Estimates, from a fitted model

compound | ML-estimated band gap energy [electron-volts]
YSb3Zn3 [P6_3/mmc, no. 194], 0.17
AgSc(SO4)2, 4.80
SrGa2GeTe0.3Se5.7, 2.20
SrGe2N2, 1.99
Rb2Be2SrF8, 10.28
RbInTe2.98Mn0.02O8, 3.81
K2FeSi2.85Ge0.15Se8, 1.99
Mn2HfSe4, 1.35
Si2Sr3O7, 6.51
Bi4Mn(SbS5)2, 0.96
Mg2SiGeSb4 [I-4, no. 82], 0.94
CsYSe2, 3.16
Rb0.8Cs0.2Pb2Br5, 3.48
Cs2ZnO2 [Ibam, no. 72], 3.82
Ba0.04Mg0.96Se, 4.26
RbCo(WSe4)2, 1.21
Si3As4, 1.10
CsZn2BBr2O3, 5.95
MnGeS3, 2.34
Mg5B3O9Cl0.06F0.94, 6.25
GeS0.2O0.8, 2.12
LiGa2CuSe4, 2.14
AgCuHgSnS4, 0.99
Ba2Ta5FeP4O26, 2.97
SrKAsO4, 5.35
CrAs0.4P0.6S4, 1.38
BaGa2As4O14, 4.27
Fe0.03Cr0.97I2O6, 2.18
MnNiMo3O8, 1.37
Al0.74Ga1.26Te2Se, 1.56
Cs0.25K0.75H, 4.65
Mg3Pd3WO9, 1.79